Output of a DFT surrogate for materials that may not exist (not calculations).

Q: What does ML-r2SCAN give for (P,U)O$_x$-inserted amorphous SiO$_2$/HfO$_2$ (inserted cations: 50% P, 50% U) (remark: a learned potential made the glass; this method failed a lab check; the HfO2 is largely crystalline)?
A: The ΔV$_T$ is -0.45 V.